Machine-learning estimates, not calculations

molybdenite (molybdenum(IV) sulfide) (P6$_3$/mmc, hexagonal), complex formed by a Si dopant on a Mo site and a Sn dopant on a Mo site / ML-estimated HSE06 / binding energy (positive if they attract) (Si_Mo(-1) + Sn_Mo(-2) → Si_Mo–Sn_Mo(-3)) -0.34 eV
rutile GeO2 (P42/mnm), Al on Ge's site next to Ca on Ge's site / estimated HSE06 / binding energy (positive if they attract) (Al_Ge(-1) + Ca_Ge(-2) → Al_Ge–Ca_Ge(-3)) -0.84 eV
monoclinic zirconium oxide (P2$_1$/c, monoclinic), complex formed by a W dopant on a Zr site and an interstitial C atom / estimated HSE06 / binding energy (positive if they attract) (Fermi level at the conduction band's bottom) 0.71 eV
β-gallia (C2/m, monoclinic), complex formed by an As dopant on an O site and an In dopant on a Ga site / surrogate HSE06 (remark: shallow levels aren't counted) / transition level above valence band (+3/+1) 1.69 eV
monoclinic hafnium zirconate (Pc, monoclinic), complex formed by a P dopant on a Hf site and an interstitial Li atom, ordered alloy / ML-predicted HSE06 / binding energy (positive if they attract) (Fermi level at the host's own trapped hole's level) 0.58 eV
h-BN (P63/mmc), Al on B's site next to Na on B's site / ML-predicted HSE06 / binding energy (positive if they attract) (Al_B(0) + Na_B(-1) → Al_B–Na_B(-1)) 0.83 eV
alpha-quartz SiO2 (P3221), P on Si's site next to Te on O's site / ML-predicted HSE06 (remark: shallow levels aren't counted) / transition level above valence band (+3/+2) 0.16 eV
WSe2 (P63/mmc), Cd migration by the interstitial mechanism, bulk 2H, charge 0 / ML-estimated r2SCAN / migration barrier 1.07 eV
hexagonal gallium mononitride, complex formed by an As dopant on a N site and a W dopant on a Ga site / estimated HSE06 / binding energy (positive if they attract) (As_N(0) + W_Ga(+3) → As_N–W_Ga(+3)) 0.3 eV
monoclinic HfO2 (P21/c), Mo on Hf's site next to interstitial C / ML-estimated HSE06 / binding energy (positive if they attract) (Mo_Hf(-1) + C_i(-2) → Mo_Hf–C_i(-3)) 0.42 eV
zincblende SiGe, complex formed by a C dopant on a Ge site and an O dopant on a Ge site, ordered alloy / ML-estimated HSE06 / binding energy (positive if they attract) (C_Ge(0) + O_Ge(-2) → C_Ge–O_Ge(-2)) 0.45 eV
B4 zinc monoxide, complex formed by an interstitial Li atom and an interstitial Na atom / estimated HSE06 / binding energy (positive if they attract) (between neutral defects) -0.35 eV